crystal; space group; theory; remark; result
BeNSiTi3; P4/mmm; ML-DFT (r2SCAN); -; small-sphere absorption in water over the 400–700 nm range 15.6 μm²/μm³
La2Si2U; I4/mmm; ML-DFT (r2SCAN); -; N(EF) including spin-orbit coupling 0.65 per eV per atom
non-crystalline Mg0.24Ge0.22Se0.54; -; ML-r2SCAN+rVV10; a learned potential made the glass; mean bond length 2.449 Å
Ho2Sc6O13; C2/m; ML-r2SCAN+U shifted to the HSE06 gap; -; birefringence at 589 nm 0.097